Surrogate-model predictions for materials that may not exist (not calculations):

[ML-DFT-r2SCAN] Ca4SnSiO4 (space group Pmn2_1, no. 31), (010) facet, from the bulk band edges: VBM depth below vacuum = 2.68 eV
[ML-DFT-r2SCAN] X1 phase yttrium orthosilicate, (102) facet, from the bulk band edges: VBM depth below vacuum = 6.87 eV